Surrogate-model predictions for materials that may not exist (not simulated directly).

Within ML-RPBE, the monoclinic Ag2ZnCoS3(11-1) surface (#6) is found to have a RPBE-calculated hydrogen adsorption energy ΔE_H* of 0.5 eV.
Within ML-DFT (r2SCAN), the orthorhombic La4Pr3SiPt18(111) surface (#25) is found to have a r²SCAN ΔE_ads(F) of -1.8 eV.
Within ML-DFT (r2SCAN), the (01-12) surface of Ba2YSi (P-3m1) is found to have a r²SCAN ΔE_ads(Cl) of -3.3 eV.
the hexagonal CoNi2Zn(10-10) surface (#187) was studied in ML-DFT (r2SCAN), where its r²SCAN ΔE_ads(N) equals -0.1 eV.
Within ML-DFT (r2SCAN), the hexagonal HoOs3B2(21-31) surface (#191) is found to have a r²SCAN ΔE_ads(F) of -1.8 eV.
the monoclinic Sc2Si2O7(110) surface (#12) was studied in an ML model of the study of adsorption in HSE06 (starting from r2SCAN's structures), where its HSE06-calculated oxygen adsorption energy ΔE_O equals 3.3 eV.
the trigonal Ba2MgAgZn2(01-11) surface (#147) was studied in ML-BEEF-vdW, on RPBE's structures, where its O adsorption energy (BEEF-vdW) equals -2.1 eV.
Within ML-RPBE, the (010) surface of CaY3Sb4 (P2/c) is found to have an E_ads of OH (RPBE) of -0.6 eV.
The (11-20) surface of VSn5 (P6322) was studied in ML-RPBE, where its RPBE-calculated carbon adsorption energy ΔE_C* equals 3.2 eV.
Within an ML model of the study of adsorption in HSE06 (starting from r2SCAN+rVV10's structures), the (110) surface of BeCd3Te4 (P-43m) is found to have a HSE06-calculated sulfur adsorption energy ΔE_S of 0.3 eV.
the orthorhombic RbPbBi(102) surface (#62) was studied in an ML model of the study of adsorption in HSE06+D4 (starting from r2SCAN's structures), where its energy of adsorption of OH from the D4-corrected HSE06 hybrid functional equals -0.1 eV.
Within ML-RPBE, the triclinic Al2Ga10B12Se27O9(010) surface (#2) is found to have a RPBE-calculated oxygen adsorption energy ΔE_O* of 1.6 eV.
Within ML-RPBE, the (001) surface of MoCoTa2 (Cmcm) is found to have a RPBE-calculated hydrogen adsorption energy ΔE_H* of -0.8 eV.
The (001) surface of Zr2RbSb3 (P-4m2) was studied in an ML model of the study of adsorption in HSE06 (starting from r2SCAN's structures), where its HSE06-calculated hydrogen adsorption energy ΔE_H equals 0.3 eV.
Within an ML model of the study of adsorption in HSE06+D4 (starting from r2SCAN+rVV10's structures), the trigonal Sr4Au7(11-22) surface (#149) is found to have a ΔE_ads of O (HSE06-D4) of -0.1 eV.
Within ML-BEEF-vdW, on RPBE's structures, the orthorhombic Rh12AsCu3(112) surface (#47) is found to have a H adsorption energy (BEEF-vdW) of -0.5 eV.